Estimates, from a fitted model

For each compound: ML-estimated hardness [GPa]; ML-estimated atomic volume [Å³/atom]; ML-estimated thermal conductivity k [W/(m K)]
BaIn$_2$GeSe$_6$: 3.13 28 0.54
Hf$_2$GeSi: 8.8 17.6 17.1
DyTaCrNbC$_5$Hf: 22.0 11.8 10.4
Ta$_{0.78}$Nb$_{0.22}$C$_{0.93}$ (Fm$\bar{3}$m, cubic): 16.2 11.0 45.9
O$_4$PdSi: 11.7 12.1 16.5
BaZnIn: 1.91 31 8.4
MgTiZn$_2$Cd$_2$: 3.02 18.4 27.0
La$_2$HoVS$_7$: 3.30 22 0.75